{"formula": "N₃Rh in contact with Al₂O₃", "xc": "ML-r²SCAN", "remark": "a learned potential made the glass", "unrelaxed work of separation [J/m²]": 1.3}
{"formula": "YCaO₃", "sg": "R3", "xc": "ML-r²SCAN", "mean lattice thermal conductivity with one isotope of each element at 300 K by the Boltzmann equation in r2SCAN [W/(m K)]": 7}
{"formula": "Li₅Ca₃La₅Sn₂Au₅", "sg": "P6̄2m", "xc": "ML-r²SCAN", "bulk modulus [GPa]": 47}
{"formula": "NiCu₅Al₆", "sg": "I422", "xc": "ML-r²SCAN", "plasma frequency [eV]": 5.7}
{"formula": "BaCu₂F₆", "sg": "C2/m", "xc": "ML-r2SCAN+U and HSE06", "static permittivity": 7}
{"formula": "TmPtSb", "sg": "F4̄3m", "case": "tellurium-on-antimony substitution", "xc": "ML-r2SCAN with HSE06 band edges", "remark": "further charges may be stable; 4f levels left out", "transition level above valence band (+1/0) [eV]": 0.6}
{"formula": "PtSn in contact with HfO₂, with 4.5 interfacial O atoms per nm²", "xc": "ML-r²SCAN", "remark": "a learned potential made the glass", "unrelaxed work of separation [J/m²]": 2.5}
{"formula": "Fm-3m Mg2Sn(110) on Fm-3m SrF2(111)", "xc": "ML-r2SCAN+rVV10 with HSE06 band edges", "valence offset (film less substrate) [eV]": 6.9}
{"formula": "largely disordered Be3Pt on amorphous HfO2", "xc": "ML-r²SCAN", "remark": "a learned potential made the glass; this method failed a lab check", "effective work function [eV]": 3.8}
{"formula": "ordered NaGa₀.₅Al₀.₅O₂", "sg": "P3̄m1", "case": "nitrogen-on-oxygen substitution", "xc": "ML-DD-RSH-CAM", "remark": "further charges may be stable", "transition level above valence band (0/-1) [eV]": 3.9}
{"formula": "glassy Si₀.₇₁Al₀.₂₄Ti₀.₀₅O₁.₀₂N₀.₅₇₄", "xc": "ML-HSE06", "remark": "a learned potential made the glass", "predicted gap with tail states [eV]": 3.4}
{"formula": "glassy Sb₅₈S₂₁Hf₂₁", "xc": "ML-r2SCAN+rVV10", "remark": "a learned potential made the glass", "density [g/cm³]": 7.1}
{"formula": "ML GeS supported on Pt (110)", "xc": "ML-r2SCAN+rVV10", "unrelaxed work of separation [J/m²]": 3.7}
{"formula": "AsVO3", "sg": "R3c", "xc": "ML-r2SCAN+U", "mean electron mass [m_e]": 4}
{"formula": "ordered CoIn₀.₅Al₀.₅O₃", "sg": "P2₁/c", "xc": "ML-r2SCAN+U", "predicted band gap [eV]": 2.4}
{"formula": "V(110) on WO3(010) (monoclinic tungsten trioxide structure)", "xc": "ML-r2SCAN+rVV10 with HSE06 band edges", "electron barrier [eV]": -0.1}
{"formula": "LaMgB₄", "sg": "Cmmm", "case": "(110) face", "xc": "ML-r²SCAN", "work function [eV]": 3.0}
{"formula": "amorphous Al90N10", "xc": "ML-r²SCAN", "remark": "a learned potential made the glass", "formation energy [eV/atom]": -0.1}
{"formula": "CaSi₂O₅", "sg": "C2/c", "xc": "ML-r²SCAN", "bulk modulus [GPa]": 167}
{"formula": "Rb₆CaPuTeO₁₀", "sg": "P3", "xc": "ML-HSE06", "predicted band gap [eV]": 3.0}
{"formula": "W(110) on Ti2N(111) (anti-rutile structure)", "xc": "ML-r2SCAN+rVV10", "remark": "this method failed a lab check", "work of separation [J/m²]": 4.0}
{"formula": "Gd₁₅Ge₁₆SbO₄₈", "sg": "Cm", "xc": "ML-HSE06", "predicted band gap [eV]": 3.0}
{"formula": "Co₄Cu₂O", "sg": "Fd3̄m", "xc": "ML-r²SCAN", "mean linear thermal expansion at 300 K [ppm/K]": 13}
{"formula": "YZn (110)/MoSe₂ (0001) stack", "xc": "ML-r2SCAN+rVV10 with HSE06 band edges", "remark": "this method failed a lab check", "electron barrier [eV]": 0.5}